Ga2 S3 (space group Cc, No. 9), substitutional Br on the S site | ML-r2SCAN with HSE06 band edges (remark: further charges may be stable) | transition level above valence band (+1/0): 2.21 eV
Mn2 O5 P1 (space group C2/c, No. 15) | ML-HSE06 hybrid DFT | predicted band gap: 1.81 eV